crystal & theory & remark & elastic modulus [GPa] \\
\hline
a-Co$_{55}$Ga$_{21}$Mo$_{12}$Hf$_{12}$ & ML-r2SCAN & a learned potential made the glass; the modulus is about 15% above a fully relaxed glass's & 140 \\
a-Fe$_{74}$Si$_{18}$B$_{8}$ & ML-r2SCAN & a learned potential made the glass; the modulus is about 15% above a fully relaxed glass's & 162 \\
a-Al$_{55}$B$_{37}$Hf$_{8}$ & ML-r2SCAN & a learned potential made the glass; the modulus is about 15% above a fully relaxed glass's & 145 \\
melt-quenched amorphous 63.9SnO$_{2}$–18.6ZrO$_{2}$–14.4MgO–3.1La$_{2}$O$_{3}$ (mol%) & ML-r2SCAN+rVV10 & a learned potential made the glass & 125 \\
amorphous La11P10Si6Te73 & ML-r2SCAN+rVV10 & a learned potential made the glass & 21.3 \\
a-Fe$_{60}$Zr$_{25}$Co$_{15}$ & ML-r2SCAN & a learned potential made the glass; the modulus is about 15% above a fully relaxed glass's & 118 \\
melt-quenched amorphous Si$_{0.68}$Mg$_{0.32}$O$_{1.264}$N$_{0.277}$ & ML-r2SCAN+rVV10 & a learned potential made the glass & 108 \\
amorphous Ge84Al16 oxynitride with 40% N & ML-r2SCAN+rVV10 & a learned potential made the glass & 103 \\
melt-quenched amorphous 73.4HfO$_{2}$–26.6Ta$_{2}$O$_{5}$ (mol%) & ML-r2SCAN+rVV10 & a learned potential made the glass & 125 \\
a-Zr$_{75}$B$_{12}$Si$_{13}$ & ML-r2SCAN & a learned potential made the glass; the modulus is about 15% above a fully relaxed glass's & 98 \\
amorphous Hf69Nb15Zn10Y6 oxide & ML-r2SCAN+rVV10 & a learned potential made the glass & 134 \\
melt-quenched amorphous B$_{40}$Se$_{60}$ & ML-r2SCAN+rVV10 & a learned potential made the glass & 27.6 \\
melt-quenched amorphous Ge$_{42}$As$_{21}$Se$_{37}$ & ML-r2SCAN+rVV10 & a learned potential made the glass & 33.5 \\
amorphous Si53Mo44Al3 oxide & ML-r2SCAN+rVV10 & a learned potential made the glass & 47.3 \\
melt-quenched amorphous 54SiO$_{2}$–46ZrO$_{2}$ (mol%) & ML-r2SCAN+rVV10 & a learned potential made the glass & 84 \\
melt-quenched amorphous 65.7Al$_{2}$O$_{3}$–19.4Sc$_{2}$O$_{3}$–14.8MgO (mol%) & ML-r2SCAN+rVV10 & a learned potential made the glass & 144 \\
melt-quenched amorphous 53SiO$_{2}$–30TiO$_{2}$–17SrO (mol%) & ML-r2SCAN+rVV10 & a learned potential made the glass & 70 \\
melt-quenched amorphous 70.2TiO$_{2}$–19Bi$_{2}$O$_{3}$–10.7ZrO$_{2}$ (mol%) & ML-r2SCAN+rVV10 & a learned potential made the glass & 93 \\
a-Co$_{73}$P$_{11}$B$_{16}$ & ML-r2SCAN & a learned potential made the glass; the modulus is about 15% above a fully relaxed glass's & 175 \\
melt-quenched amorphous Ge$_{24}$Sb$_{15}$S$_{29}$Te$_{32}$ & ML-r2SCAN+rVV10 & a learned potential made the glass & 21.2 \\
melt-quenched amorphous C$_{55}$Si$_{38}$N$_{7}$ (2.592 g/cc) & ML-r2SCAN+rVV10 & a learned potential made the glass & 234 \\
melt-quenched amorphous Zr$_{75}$Te$_{15}$P$_{10}$ & ML-r2SCAN & a learned potential made the glass; the modulus is about 15% above a fully relaxed glass's & 90 \\
melt-quenched amorphous 68.4TeO$_{2}$–31.6Lu$_{2}$O$_{3}$ (mol%) & ML-r2SCAN+rVV10 & a learned potential made the glass & 62 \\
amorphous Te47La24Y22Ta7 oxide & ML-r2SCAN+rVV10 & a learned potential made the glass & 58 \\
amorphous B56Sb44 oxide & ML-r2SCAN+rVV10 & a learned potential made the glass & 45.7 \\
amorphous Zr77Ca23 oxynitride with 12% N & ML-r2SCAN+rVV10 & a learned potential made the glass & 122 \\
melt-quenched amorphous 29.4Ga$_{2}$O$_{3}$–17.6Bi$_{2}$O$_{3}$–29.4SiO$_{2}$–23.5ZnO (mol%) & ML-r2SCAN+rVV10 & a learned potential made the glass & 72 \\
amorphous Sb36Ge8Se42Te14 & ML-r2SCAN+rVV10 & a learned potential made the glass & 19.8 \\
melt-quenched amorphous 56HfO$_{2}$–40SiO$_{2}$–4PbO (mol%) & ML-r2SCAN+rVV10 & a learned potential made the glass & 99 \\
amorphous Zn88Ga7Si5 oxide & ML-r2SCAN+rVV10 & a learned potential made the glass & 88 \\
amorphous Nb53In34Mg13 oxide & ML-r2SCAN+rVV10 & a learned potential made the glass & 90 \\
amorphous Hf85Ti10Zr5 oxide & ML-r2SCAN+rVV10 & a learned potential made the glass & 148 \\